Estimated by a model fitted to DFT

Formula & Method & Remark & Result \\
\hline
thulium(0001) with a PtSn(10-10) overlayer & ML-estimated r2SCAN+rVV10 & - & work of separation per unit area 3.22 J/m² \\
polar orthorhombic hafnia-type zirconia(110) covered by lanthanum(111) & ML-estimated r2SCAN+rVV10 & this method failed a lab check: a work of adhesion's change between two substrates & interface separation energy 1.78 J/m² \\